Machine-learning estimates, not calculations

Crystal & Method & Remark & Ideal work of separation [J m⁻²] \\
\hline
LaCu$_{2}$(0001)/Nb$_{3}$Sn(100) & estimated r2SCAN+rVV10 & - & 3.36 \\
LaMg$_{3}$(111)/YB$_{12}$(111) & estimated r2SCAN+rVV10 & - & 3.96 \\
MoP$_{2}$(021)/WSi$_{2}$(001) & estimated r2SCAN+rVV10 & - & 2.62 \\
V$_{3}$Si(100)/BAs(100) & estimated r2SCAN+rVV10 & this method failed a lab check: work of separation & 3.13 \\
Sb$_{2}$Te(0001)/SrMg$_{2}$Bi$_{2}$(10$\bar{1}$1) & estimated r2SCAN+rVV10 & this method failed a lab check: work of separation & 0.33 \\
cubic TaN(100)/YCu$_{5}$(10$\bar{1}$0) & estimated r2SCAN+rVV10 & - & 2.49 \\
P63/mmc NiAs(10-11) on P6/mmm MgB2(10-11) & estimated r2SCAN+rVV10 & - & 2.42 \\
LaS(100)/BaSb$_{2}$O$_{6}$(11$\bar{2}$0) & estimated r2SCAN+rVV10 & this method failed a lab check: work of separation & 2.75 \\
Pmn21 WTe2(001) on Pm-3m NdZn(110) & estimated r2SCAN+rVV10 & - & 1.19 \\
ferroelectric orthorhombic HfO$_{2}$(110)/As$_{2}$Se$_{3}$(010) & estimated r2SCAN+rVV10 & - & 0.49 \\
NaTaO$_{3}$(120) with a Ce(111) overlayer & estimated r2SCAN+rVV10 & this method failed a lab check: a work of adhesion's change between two substrates & 1.89 \\
B-ended Ta$_{2}$B(001) with a Pd(001) overlayer & estimated r2SCAN+rVV10 & this method has passed no lab check, and failed one on pairs that react & 4.6 \\
SrS(100)/Na$_{2}$Te(111) & estimated r2SCAN+rVV10 & - & 0.51 \\
YPt$_{2}$(110)/Mo$_{2}$B(101) & estimated r2SCAN+rVV10 & - & 4.63 \\
Bi$_{2}$O$_{2}$S(110)/KPrO$_{2}$(0001) & estimated r2SCAN+rVV10 & - & 0.81 \\
Cu$_{3}$Au(100)/Ba$_{2}$ZrS$_{4}$(001) & estimated r2SCAN+rVV10 & this method failed a lab check: work of separation & 1.27 \\